{"compound": "HgIn2MgFr2Br8", "space_group": "P-1", "method": "ML-r²SCAN with spin–orbit coupling", "α (VB spin splitting) [eV Å]": 0.0000}
{"compound": "Ra2Pt3O8", "space_group": "C2/m", "method": "ML-r²SCAN with spin–orbit coupling", "α (VB spin splitting) [eV Å]": 0.0000}